Surrogate-model predictions

With estimated r²SCAN+rVV10, we obtain for cubic Cr3Si(100) deposited on cubic Cu15Si4(100) an ideal work of separation of 3.84 J/m2. With estimated r²SCAN+rVV10, we obtain for P63/mmc Ti(10-10) on I41/amd LuPO4(100) (remark: this method failed a lab check: work of separation) an ideal work of separation of 1.49 J/m2. With estimated r²SCAN+rVV10, we obtain for cubic AuZn(100) deposited on orthorhombic ZnSb(100) (remark: this method failed a lab check: work of separation) an ideal work of separation of 1.17 J/m2. Calculations on tetragonal HfSiS(001) deposited on rhombohedral PdCoO2(01-15) with estimated r²SCAN+rVV10 yield an ideal work of separation of 1.71 J/m2.